# Predictions of a model fitted to DFT for possibly hypothetical materials

| Formula | Theory | Remark | Result |
|---|---|---|---|
| orthorhombic ScAlN$_2$ (110) [wurtzite (10-10)]/rock-salt NaI (110) stack, lattice match 2 | ML-r2SCAN+rVV10 with HSE06 band edges | - | VBO (ScAlN$_2$ relative to NaI) 0.7 eV |
| trigonal SiO$_2$ (10$\bar{1}$0)/tetragonal InGaAs$_2$ (100) [zincblende (110)] stack | ML-r2SCAN+rVV10 with HSE06 band edges | - | VBO (SiO$_2$ relative to InGaAs$_2$) -3.7 eV |
| cubic CsPbCl$_3$ (100)/cubic CaS (100) stack, lattice match 2 | ML-r2SCAN+rVV10 with HSE06 band edges | - | VBO (CsPbCl$_3$ relative to CaS) 0.7 eV |
| P63/mmc InSe(0001) on Pna21 BeSiN2(010) | ML-r2SCAN+rVV10 with HSE06 band edges | - | VBO (InSe relative to BeSiN$_2$) 1.7 eV |
| orthorhombic ScAlN$_2$ (110) [wurtzite (10-10)]/hexagonal ZnO (10$\bar{1}$0) stack | ML-r2SCAN+rVV10 with HSE06 band edges | - | VBO (ScAlN$_2$ relative to ZnO) 0.8 eV |
| orthorhombic RuAs$_2$ (010)/cubic Si (111) stack | ML-r2SCAN+rVV10 with HSE06 band edges | - | VBO (RuAs$_2$ relative to Si) -0.6 eV |
| cubic Li$_2$S (111)/rhombohedral Sb$_2$TeSe$_2$ (0001) stack | ML-r2SCAN+rVV10 with HSE06 band edges | - | VBO (Li$_2$S relative to Sb$_2$TeSe$_2$) -0.4 eV |
| cubic CdS (110)/rhombohedral Ba$_2$NF (10$\bar{1}$4) stack | ML-r2SCAN+rVV10 with HSE06 band edges | - | VBO (CdS relative to Ba$_2$NF) -1.2 eV |
| cubic MgRh$_2$O$_4$ (100)/cubic InP (110) stack | ML-r2SCAN+rVV10 with HSE06 band edges | - | VBO (MgRh$_2$O$_4$ relative to InP) -0.5 eV |
| cubic ZrO$_2$ (111)/orthorhombic SiSe$_2$ (110) stack, lattice match 2 | ML-r2SCAN+rVV10 with HSE06 band edges | - | VBO (ZrO$_2$ relative to SiSe$_2$) -1.3 eV |
| orthorhombic ZnSiN$_2$ (010)/trigonal CaZn$_2$As$_2$ (10$\bar{1}$1) stack | ML-r2SCAN+rVV10 with HSE06 band edges | - | VBO (ZnSiN$_2$ relative to CaZn$_2$As$_2$) -2.4 eV |
| rock-salt MgO (100)/tetragonal BaWO$_4$ (001) stack | ML-r2SCAN+rVV10 with HSE06 band edges | - | VBO (MgO relative to BaWO$_4$) 1.9 eV |
| α-SnWO$_4$ (100)/tetragonal Zr$_3$GeO$_8$ (101) stack | ML-r2SCAN+rVV10 with HSE06 band edges | - | VBO (SnWO$_4$ relative to Zr$_3$GeO$_8$) 2.0 eV |
| orthorhombic BaTiO$_3$ (010)/orthorhombic ZnSiN$_2$ (100) stack | ML-r2SCAN+rVV10 with HSE06 band edges | - | VBO (BaTiO$_3$ relative to ZnSiN$_2$) -1.6 eV |
| cubic RbCl (110)/orthorhombic SrHfO$_3$ (001) stack | ML-r2SCAN+rVV10 with HSE06 band edges | - | VBO (RbCl relative to SrHfO$_3$) -1.4 eV |
| tetragonal ZnSnAs$_2$ (101)/hexagonal CdSe (10$\bar{1}$0) stack | ML-r2SCAN+rVV10 with HSE06 band edges | - | VBO (ZnSnAs$_2$ relative to CdSe) 1.0 eV |
| cubic Si (100)/rhombohedral TlErS$_2$ (0001) stack | ML-r2SCAN+rVV10 with HSE06 band edges | 4f levels left out | VBO (Si relative to TlErS$_2$) 0.0 eV |
| tetragonal Cu$_2$HgGeS$_4$ (110)/cubic BaSnO$_3$ (110) stack | ML-r2SCAN+rVV10 with HSE06 band edges | - | VBO (Cu$_2$HgGeS$_4$ relative to BaSnO$_3$) 2.1 eV |
| P3121 BeF2(10-10) on Fm-3m HfO2(111) | ML-r2SCAN+rVV10 with HSE06 band edges | - | VBO (BeF$_2$ relative to HfO$_2$) -3.4 eV |
| InSe (0001) [P6$_3$/mmc]/KDySe$_2$ (10$\bar{1}$4) [R$\bar{3}$m] stack | ML-r2SCAN+rVV10 with HSE06 band edges | 4f levels left out | VBO (InSe relative to KDySe$_2$) -0.6 eV |
| trigonal SnS$_2$ (0001)/cubic SiC$_2$N$_4$ (110) stack | ML-r2SCAN+rVV10 with HSE06 band edges | - | VBO (SnS$_2$ relative to SiC$_2$N$_4$) 0.6 eV |
| Fm-3m SnTe(110) on Aea2 Si2CN4(100) | ML-r2SCAN+rVV10 with HSE06 band edges | - | VBO (SnTe relative to Si$_2$CN$_4$) 2.6 eV |
| half-Heusler TaRuSb (110)/orthorhombic GeSe (100) stack, lattice match 2 | ML-r2SCAN+rVV10 with HSE06 band edges | - | VBO (TaRuSb relative to GeSe) 0.3 eV |
| hexagonal CuI (11$\bar{2}$0)/trigonal Se (10$\bar{1}$0) stack | ML-r2SCAN+rVV10 with HSE06 band edges | - | VBO (CuI relative to Se) 0.5 eV |
| cubic CdSe (110)/tetragonal Cu$_2$CdSnS$_4$ (001) stack | ML-r2SCAN+rVV10 with HSE06 band edges | - | VBO (CdSe relative to Cu$_2$CdSnS$_4$) -0.6 eV |
| β-SiB$_3$ (110)/orthorhombic Zn$_2$SnO$_4$ (010) [spinel (110)] stack | ML-r2SCAN+rVV10 with HSE06 band edges | - | VBO (SiB$_3$ relative to Zn$_2$SnO$_4$) 1.7 eV |
| trigonal SrMg$_2$Bi$_2$ (0001)/hexagonal CrSi$_2$ (10$\bar{1}$0) stack | ML-r2SCAN+rVV10 with HSE06 band edges | - | VBO (SrMg$_2$Bi$_2$ relative to CrSi$_2$) 0.3 eV |
| phase III KNO$_3$ (11$\bar{2}$0)/cubic CsPbF$_3$ (100) stack | ML-r2SCAN+rVV10 with HSE06 band edges | - | VBO (KNO$_3$ relative to CsPbF$_3$) -2.7 eV |
| cubic BaZrO$_3$ (100)/AuCl (001) [P4$_2$/ncm] stack | ML-r2SCAN+rVV10 with HSE06 band edges | - | VBO (BaZrO$_3$ relative to AuCl) 0.1 eV |
| trigonal SrMg$_2$N$_2$ (0001)/cubic GaSb (111)A stack | ML-r2SCAN+rVV10 with HSE06 band edges | - | VBO (SrMg$_2$N$_2$ relative to GaSb) -1.4 eV |
| cubic SiGe (110)/pyrite-type RuSe$_2$ (100) stack | ML-r2SCAN+rVV10 with HSE06 band edges | - | VBO (SiGe relative to RuSe$_2$) 1.2 eV |
| monoclinic Al$_2$O$_3$ (100)/cubic Na$_2$Se (110) stack, lattice match 2 | ML-r2SCAN+rVV10 with HSE06 band edges | - | VBO (Al$_2$O$_3$ relative to Na$_2$Se) -2.3 eV |